Sn$_2$CoCr$_2$SrAs$_2$O$_{14}$ [P$\bar{1}$]
functional: ML-r2SCAN+U
shear modulus μ: 66 GPa

ScNb3O8 [P-4m2]
functional: ML-r²SCAN
estimated band-gap energy: 0.00 eV

Ba4Au3S [P-1]
functional: ML-r²SCAN
remark: without LO-TO splitting
highest-frequency Γ mode without LO–TO splitting: 158 cm^-1

Fe$_3$Cr$_6$La$_3$P$_8$ [P3m1]
functional: ML-r²SCAN
bulk modulus: 90 GPa

In [Fm-3m], dilute Ru solute
functional: ML-r²SCAN
solution energy relative to the elemental solute: 1.16 eV

SiSb4Se8 [F-43m], In on Sb's site
functional: ML-HSE
remark: further charges may be stable
(0/-) charge transition level above the VBM: 0.79 eV

Ag$_2$SrBaTe$_2$F$_2$ [P4mm], point defect Li$_\text{Sr}$, optimal growth conditions for forming the defect
functional: ML-r2SCAN with HSE06 band edges
remark: further charges may be stable
energy of defect formation with the Fermi level at the gap centre: 0.34 eV

Hf2VTe6 [C2/m]
functional: ML-r2SCAN+rVV10
formation energy: -0.78 eV/atom

amorphous SiO$_2$–HfO$_2$ dielectric stack incorporating a layer of Ta–La–O with cation fractions of 75% Ta and 25% La
functional: ML-r²SCAN
remark: a learned potential made the glass; this method failed a lab check; the HfO2 is largely crystalline
threshold voltage shift ΔV$_{th}$: -0.264 V

melt-quenched amorphous Te-As-Se-Ge (34 at.% As, 14 at.% Se and 8 at.% Ge, balance Te)
functional: ML-r2SCAN with HSE06's shift
remark: a learned potential made the glass; this method failed a lab check
estimated optical gap E$_{opt}$ from Tauc extrapolation: 0.84 eV

InCd$_2$CuS$_4$ [Pmn2$_1$], interstitial In diffusion, ion charge: 1, path: the easiest
functional: ML-HSE06 on a learned potential's paths
migration energy barrier: 0.66 eV

BiAg$_3$Te$_4$ [Pmn2$_1$]
functional: ML-r2SCAN+rVV10
formation energy: 0.01 eV/atom